Compound; Space group; System; Theory; Result
BiInSe3; No. 11; T = 300 K; ML-r2SCAN+rVV10; median heat-carrier lifetime 13.6 ps
Rb4Mg3PbCl12; C2; -; ML-r2SCAN+rVV10; estimated band gap in the presence of spin-orbit coupling 3.92 eV
CuAl3O6; No. 164; -; ML-r²SCAN; cell volume per atom 9.13 Å3/atom
BaAu4Al6; No. 187; -; ML-r²SCAN; 650 nm reflectance 64.4 %
AgCu2TeO6; No. 15; -; ML-r²SCAN; estimated logarithmic volume derivative of the minimum direct bandgap -0.52 eV
Nd6O7Te2; No. 10; -; ML-r²SCAN; cell volume per atom 20.1 Å3/atom
PbCuP2O7; No. 62; -; ML-r2SCAN with spin–orbit coupling; band gap E_g including spin-orbit coupling (r2SCAN) 1.70 eV
ZnSn2As3O8; No. 91; -; ML-r2SCAN and PBEsol+U; longitudinal piezoelectric g constant maximised over direction 36 mV m/N
ZrTa4Mo5; P4/mmm; -; ML-r²SCAN; 400–700 nm absorption cross section per volume of a sphere in water in the small-particle limit 13.5 μm²/μm³
EuGa5; No. 139; -; ML-r²SCAN; imaginary part of the interband dielectric function at 1.5 eV 26.7
dibarium pyrophosphate; No. 1; -; ML-r2SCAN shifted to the HSE06 gap; Abbe value 72
ScMg2V; No. 99; -; ML-r²SCAN; imaginary part of the interband dielectric function at 3 eV 12.7
SrCaMg3Sn2Cl14; No. 115; -; ML-r2SCAN+rVV10; spacing of the two lowest CBs 0.09 eV
CaTaO3; Imma; -; ML-r²SCAN; cohesive energy per atom 6.78 eV per atom
LiCl3; No. 166; -; ML-r2SCAN+rVV10 shifted to the HSE06 gap; double refraction at long wavelengths 0.94
ScYIr2Zn2; No. 164; -; ML-r²SCAN; 550 nm reflectance 59.3 %